Surrogate-model predictions

Formula & Symmetry & System & Functional & Result \\
\hline
bixbyite In2O3 & Ia-3 & complex of Ga on the In site and Te at an O site & ML-HSE06 & binding energy evaluated at the host's own trapped hole's level 0.97 eV \\
monoclinic HfO2 & P21/c & Ca at a site normally held by Hf adjacent to Ca occupying one Hf site & ML-estimated HSE06 & association energy for Ca_Hf(-1) + Ca_Hf(0) → Ca_Hf–Ca_Hf(-1) 1.07 eV \\
β-Ga2O3 & - & zinc at a gallium site next to a fluorine atom at an interstitial site & ML-predicted HSE06 & binding energy for Zn_Ga(0) + F_i(0) → Zn_Ga–F_i(0) 0.66 eV \\
zinc-blende GaAs & - & F on As's site next to F on As's site & ML-predicted HSE06 & association energy for F_As(0) + F_As(0) → F_As–F_As(0) 1.38 eV \\
wurtzite GaN & - & Li on Ga's site next to Sn on Ga's site & ML-predicted HSE06 & binding energy for E_F pinned at mid-gap 1.01 eV \\
Hf0.5Zr0.5O2 in hafnia's polar orthorhombic form, with Hf and Zr in alternate (001) planes & - & complex of an As_Zr substitution and a Be_i interstitial & estimated HSE06 & binding energy (positive if they attract) (between neutral defects) 2.4 eV \\
α-Al2O3 & R-3c & N at an interstitial site adjacent to Ge on the Al sublattice & ML-HSE06 & pair binding energy at total charge 0 0.86 eV \\